At the ML-HSE06 level, KNa2Ce2PuBr12 [I-4m2] shows an estimated band-gap energy of 3.51 eV.

According to an ML model of the study of adsorption in HSE06 (starting from r2SCAN's structures), the (010) surface of Y3Ag2Pd3 [Cmcm] has a HSE06 adsorption energy of H of -0.49 eV.

At the ML-r2SCANh level, KNaSiF6 [Pna21] (remark: without LO-TO splitting) shows a highest Γ-point phonon frequency of 792 cm^-1.

At the ML-r2SCAN+rVV10 with HSE06 band edges level, the interface between Pd(111) and NaTaO3(120) (orthorhombic perovskite structure) shows an electron Schottky barrier of 0.85 eV.

According to ML-r2SCAN with HSE06 band edges, a Se monovacancy in Rb2MoO6Se [Pnma] (Δμ at the growth limit of lowest defect ΔHf) (remark: further charges may be stable) has a ΔHf (EF = E_VBM + Eg/2) of 3.45 eV.

According to an ML model of a dielectric-dependent hybrid+SOC, the interface of β-Al0.25In0.25Ga1.5O3 with β-Ga1.25Al0.75O3, coherently strained to (001)-oriented β-Al0.5In0.5GaO3 (remark: this method failed a lab check) has a valence band offset ΔEv (positive if lower in β-Al0.75Ga1.25O3) of 0.04 eV.

At the ML-r2SCAN level, Tl3TiOF5 [P1] (remark: without LO-TO splitting) shows a highest Γ-point phonon frequency of 791 cm^-1.

At the ML-r2SCAN+rVV10 level, Ba2MgZrSe5 [Cmc21] shows a hole effective mass of 1.15 mₑ.

According to ML-r2SCAN, one tantalum and one europium atom with their lattice sites swapped in TaEuO2F2 [P-4m2] (charge: 0) has an energy required to interchange two atoms on nearby lattice sites of 4.57 eV.

At the ML-HSE06+SOC level, the interface of GaP with Al0.625Ga0.375As0.75Sb0.25, coherently strained to (001)-oriented GaAs (remark: this method failed a lab check) shows a conduction band offset ΔEc (positive if lower in GaP) of 0.20 eV.

According to ML-RPBE, the (110) face of AuAgPd2 [Fm-3m] has a DFT-RPBE OOH adsorption energy of 4.18 eV.

According to ML-r2SCAN+rVV10, the interface between Cd(0001) and YAlO3(010) (orthorhombic perovskite structure) (remark: this method failed a lab check) has an interfacial cleavage energy of 1.42 J/m^2.